Compound & Space group & Case & Method & Remark & Result \\
\hline
Sc3GeSe6 & R-3 & - & ML-r2SCAN & without LO-TO splitting & highest optical phonon frequency at Γ 285 cm-1 \\
Rh7Ti & Im-3m & Ti–Rh antisite pair, charge: 0 & ML-r2SCAN & - & site-exchange energy for two neighboring atoms 0.6 eV \\